Estimates for ideal, clean interfaces

| compound | theory | remark | ideal work of separation [J/m^2] |
|---|---|---|---|
| Fm-3m CaO(100) on I41/amd TiO2(112) | ML-estimated r2SCAN+rVV10 | - | 0.48 |
| cubic LaPt2(111) on top of rhombohedral NaRhO2(0001) | ML-estimated r2SCAN+rVV10 | this method failed a lab check: work of separation | 1.61 |
| Fm-3m ZrN(100) on P-6m2 ZrTe(11-20) | ML-estimated r2SCAN+rVV10 | - | 1.54 |
| cubic DyH2(111) on top of hexagonal Ru(10-11) | ML-estimated r2SCAN+rVV10 | - | 3.22 |
| bcc Cs(100) on top of tetragonal BaNb4O6(001) | ML-estimated r2SCAN+rVV10 | - | 0.74 |
| orthorhombic HfSi(210) on top of orthorhombic InGaN2(010) [wurtzite (10-10)] | ML-estimated r2SCAN+rVV10 | this method failed a lab check: work of separation | 2.42 |
| monoclinic Co2Al9(101) on top of tetragonal Hf2Si(211) | ML-estimated r2SCAN+rVV10 | - | 3.36 |
| rhombohedral Bi(01-12) on top of chalcopyrite CaGeN2(110) | ML-estimated r2SCAN+rVV10 | this method failed a lab check: work of separation | 0.72 |
| hexagonal AuSn(10-10) on top of hexagonal LiPd(10-10) | ML-estimated r2SCAN+rVV10 | - | 2.35 |
| I4/mmm KrF2(112) on Fm-3m GeTe(100) | ML-estimated r2SCAN+rVV10 | - | 1.7 |
| hexagonal NbSe2(0001) on top of zinc-blende ZnTe(110) | ML-estimated r2SCAN+rVV10 | this method failed a lab check: work of separation | 0.25 |
| tetragonal Mo2B(001) on top of cubic Ir3Ge7(100) | ML-estimated r2SCAN+rVV10 | - | 3.6 |